Approximate values: calculated results with some random noise added.

The predicted E$_{b}$ for neutral pair from neutral constituents (energy cost of separating the pair) for a vacancy of O next to a vacancy of O in alpha-Al2O3 (R-3c), using approximate hybrid DFT (HSE06), is about 0.5 eV.
Within approximate PBE0, the (+2/0) CTL above the VBM for fluorine incorporated on the oxygen sublattice next to hydrogen in an interstitial position in sinoite (Si$_{2}$N$_{2}$O) (remark: the host may rearrange around F_O–H_i(0)) comes to 2.33 eV.
In the approximate DFT (r2SCAN) description of titanium hopping between interstitial positions in ordered ferroelectric Hf$_{0.5}$Zr$_{0.5}$O$_{2}$ (4+ charge state) (remark: The lowest form's or the saddle's largest moves, in the smaller cell and then in HSE06, add up to over 0.8 Å, so HSE06's value is less sure), the upper bound on the 3D migration barrier is about 3.19 eV.
Going by approximate r2SCAN with hybrid band edges, the valence band lineup (4H-SiC measured from Ga$_{0.6}$Sr$_{0.4}$O$_{1.3}$) for the interface between Ga$_{0.6}$Sr$_{0.4}$O$_{1.3}$ and 4H-SiC (remark: a learned potential made the glass) should be 2.2 eV.
